Learned estimates of DFT results for real and hypothetical materials (not simulated directly).

Within ML-DFT-r2SCAN, rhombohedral zirconium thallium carbide (Zr₅Tl₂C₃) (space group R3̄m, No. 166) is found to have an energy of formation of -0.82 eV/atom. monoclinic cesium neodymium terbium telluride (Cs₂NdTbTe₄) (space group P2/m, No. 10) was studied in ML-DFT-PBEsol, where its energy of formation equals -1.42 eV/atom. Within ML-DFT-r2SCAN, La8Ge2Pt (space group C2/m) is found to have an energy of formation of -0.61 eV/atom. Ca3In2Sb4 (space group Pnnm) was studied in ML-DFT-HSE06, where its energy of formation equals -0.80 eV/atom. triclinic vanadium zirconium arsenide (VZrAs₂) (space group P1̄, No. 2) was studied in ML-DFT-r2SCAN, where its energy of formation equals -0.94 eV/atom. Within ML-r2SCAN+rVV10, rhombohedral nickel bismuth palladium selenide (NiBiPd₇Se₁₀) (space group R3̄, No. 148) is found to have an energy of formation of -0.34 eV/atom. Within ML-r2SCAN+rVV10, triclinic C₁₈H₂₆CuTa₄O₄S₂ (space group P1̄, No. 2) is found to have an energy of formation of -0.34 eV/atom. Within ML-DFT-HSE06, Cs8Pb7MgO12 (space group R3) is found to have an energy of formation of -1.27 eV/atom. Within ML-DFT-r2SCAN, rhombohedral sodium terbium oxide (NaTbO₂) (space group R3̄m, No. 166) is found to have an energy of formation of -3.04 eV/atom. Within ML-DFT-r2SCAN, monoclinic intermetallic AgRh₃ZnPd (space group P2₁/m, No. 11) is found to have an energy of formation of -0.05 eV/atom. Within ML-DFT-r2SCAN, tetragonal Zr₂Th₃K₄As₃Cl₃O₂₀ (space group I4̄m2, No. 119) is found to have an energy of formation of -2.63 eV/atom. Within ML-PBE0, LiLu3Al10O20 (space group P-1) is found to have an energy of formation of -3.22 eV/atom. Within ML-r2SCAN+rVV10, orthorhombic SmPr₂YbTe₃Se₃ (space group Cmcm, No. 63) is found to have an energy of formation of -1.92 eV/atom. Within ML-DFT-r2SCAN, orthorhombic Pt₁₀Cu₃Zn₃V₆Zr₃ (space group Pmm2, No. 25) is found to have an energy of formation of -0.66 eV/atom. Within ML-DFT-r2SCAN, tetragonal intermetallic Zn₄IrCu₃ (space group P4/mmm, No. 123) is found to have an energy of formation of -0.14 eV/atom. Ba2VSn3 (space group P-62m) was studied in ML-DFT-r2SCAN, where its energy of formation equals -0.50 eV/atom. Within ML-r2SCAN+rVV10, C13H10N2Ga4 (space group P21) is found to have an energy of formation of -0.01 eV/atom. Within ML-rev-vdW-DF2, pyrochlore Hg₂Cu₂SF₆ is found to have an energy of formation of -1.36 eV/atom. RbMgBr3 (space group Cmc21) was studied in ML-r2SCAN+rVV10, where its energy of formation equals -1.85 eV/atom. triclinic niobium thallium indium selenide (NbTl₆In₃Se₉) (space group P1, No. 1) was studied in ML-r2SCAN+rVV10, where its energy of formation equals -0.58 eV/atom. monoclinic La₈Sr₃Se₂S₅O₁₄ (space group C2/c, No. 15) was studied in ML-r2SCANh, where its energy of formation equals -3.00 eV/atom. rhombohedral yttrium iron iridium phosphide (YFe₃IrP₁₂) (space group R3̄, No. 148) was studied in ML-DFT-r2SCAN, where its energy of formation equals -0.58 eV/atom. tetragonal cesium potassium barium chloride (CsK₂Ba₂Cl₇) (space group I4/mmm, No. 139) was studied in ML-r2SCAN+rVV10, where its energy of formation equals -2.57 eV/atom. monoclinic ZrI₂Br (space group C2/m, No. 12) was studied in ML-r2SCAN+D4, where its energy of formation equals -1.25 eV/atom.